Approximate values: calculated results with some random noise added.

For NbSn2 on 4H-SiC(000-1) (remark: this method failed its lab check), the p-type Schottky barrier at the approximate r²SCAN with HSE06 band edges level of theory is 0.3 eV.
The approximate PBE0 functional places the complex binding energy (> 0 is attractive) for (Hᵢ–Hᵢ) (q = 0) formed from Hᵢ (q = -1) + Hᵢ (q = +1) for a defect pair of H at an interstitial site and H at an interstitial site in hexagonal boron nitride at about 2.70 eV.
With exchange and correlation described by approximate r²SCAN, the (2 0 1̄) in-plane migration barrier (upper bound) for diffusion of interstitial Au in θ-aluminium oxide (charge state +1) is about 2.62 eV.
In the case of interstitial H at the Al₀.₂₅Ga₀.₇₅N/GaN(0001) interface (2.85×10¹⁴/cm²), the interfacial segregation energy relative to bulk GaN from approximate r²SCAN is 0.00 eV.
The approximate HSE prediction for the complex binding energy (> 0 is attractive) for neutral pair from neutral constituents of a defect pair of Al replacing Hf and W replacing Hf in hafnium zirconate (Pc, alloy in an ordered configuration) is about 3.44 eV.
The approximate r²SCAN value of the E_m (3D, upper bound) for diffusion of interstitial P in β-gallia (charge state +3) is about 2.81 eV.
In the case of crystalline MoTiC₂ deposited on a-HfO₂, with 2 O/nm² at the interface (remark: a learned potential made the glass), the work of adhesion W_ad for rigid separation from approximate r²SCAN is about 2.91 J m⁻².
System: Hf on Al's site next to interstitial H in wurtzite AlN (P63mc); functional: approximate PBE0; (1-/0) charge transition level above the VBM: about 5.84 eV.
In approximate r²SCAN, the metastable (4+/5+) charge transition level above the VBM associated with N on O's site next to Zr on La's site in hexagonal La2O3 (P-3m1) (remark: the host may rearrange around N_O–Zr_La(+5); N_O–Zr_La(+5) may not be converged) is about 1.17 eV.
Modelling Ru migration by the vacancy mechanism in Nb (Im-3m, bcc, on Nb's site, paired with a vacancy of Nb) with approximate r²SCAN, one finds that the solute–vacancy binding energy E_b (E_b > 0 for attraction) is about 0.18 eV.
The approximate r²SCAN value of the solute–vacancy binding energy E_b (E_b > 0 for attraction) for vacancy-assisted diffusion of substitutional Ta on Mo sites in bcc molybdenum is about 0.00 eV.
